Predictions of a model fitted to DFT for real and hypothetical materials:

ML-r²SCAN+rVV10 gives a VN(100) [Fm-3m]/NiSi(001) [Pnma] stack a work function difference (film minus the substrate) of -0.82 eV.
ML-r²SCAN with HSE06 band edges predicts that a P_Se center in Ba1 S2 Se6 (space group Cmce, No. 64) (remark: further charges may be stable) has an E_CBM - E(0/−) of 1.15 eV.
ML-DFT (r2SCAN) gives Sc5PaS4 (scandium protactinium sulfide) (space group I4/m, No. 87) an Im ε_inter at ħω = 5 eV of 5.01.
ML-DFT (r2SCAN) predicts that LiGaRh4Se8 (lithium gallium rhodium selenide) (space group F-43m, No. 216) has a summed IR intensity ΣI_IR of 835 km/mol.
ML-r²SCAN, against HSE06's band edges gives a Be_Al center in InAl3As4 (indium aluminum arsenide) (space group P-43m, No. 215) an energy separation between the deepest defect level and the nearest band edge of 0.201 eV.
ML-r²SCAN+U+rVV10 predicts that K2CuF4 (potassium copper fluoride) (space group Cmce, No. 64) has a lowest energy among non-FM spin configurations, referenced to FM of -25 meV per magnetic atom.
ML-DFT (r2SCAN) gives intermetallic Zr4CoRh (space group I422, No. 97) a 400–700 nm absorption cross section per volume of a sphere in water in the small-particle limit of 13.3 μm²/μm³.
ML-r²SCAN+rVV10 gives amorphous Hf47Ti37Ta16 oxide (remark: a learned potential made the glass) an average cation coordination of 6.06.
ML-DFT (r2SCAN) predicts that La2CuIr4Ge3 (lanthanum copper iridium germanide) (space group P-4m2, No. 115) has a 66 component of the elastic stiffness tensor in Voigt notation of 58.0 GPa.
ML-r²SCAN+rVV10 with HSE06 band edges predicts that a MgO2H2(0001) [P-3m1]/CuGaS2(110) [I-42d] junction has a conduction band discontinuity ΔEc (positive if higher in the film) of 4.61 eV.
ML-hybrid DFT (HSE06) predicts that Mg1 O6 Te1 W1 (space group P21212, No. 18) has a birefringence magnitude of 0.241.
ML-r²SCAN+rVV10 shifted to the HSE06 gap gives Al1 Sb3 Se6 (space group Cmc21, No. 36) a direct-transition absorption coefficient α(589 nm) of 16.6 per μm.